Surrogate-model predictions

- monoclinic HfO2 (space group P21/c), first-neighbour pair formed by an extra Cu atom between lattice sites and an interstitial Li atom: estimated HSE06 (remark: shallow levels aren't counted) transition level above valence band (0/-2) 5.6 eV
- BeO (space group P63mc), migration of interstitial I, wurtzite, charge +3: surrogate r2SCAN migration barrier 2.73 eV
- monoclinic ZrO2, F_O-S_O complex: ML-estimated HSE06 fixed-charge binding energy (q = 0) 0.32 eV
- 4H-SiC, B_C substitution next to interstitial F: estimated HSE06 binding energy (Fermi level at the conduction band's bottom) -0.35 eV
- In0.5Ga0.5As, with In and Ga in alternate (001) planes (the real alloy is mostly random), substitutional Zn on the Ga site paired with a single K atom replacing Ga at nearest-neighbour distance: ML-HSE06 (remark: shallow levels aren't counted) -1/-2 level relative to the VBM 0.56 eV
- bixbyite In2O3 (space group Ia-3), one Li atom in place of a host In atom in the first coordination shell of the Sn-on-In substitution: surrogate HSE06 energy gain upon Li_In(-1) + Sn_In(+1) → Li_In–Sn_In(0) 0.57 eV
- wurtzite AlN, K_Al-Ti_Al pair: ML-HSE06 binding energy, neutral complex from neutral partners 3.01 eV
- α-Al2O3, Na on Al's site next to Nb on Al's site: ML-HSE06 pair binding energy for a Fermi level at the valence band's top -0.29 eV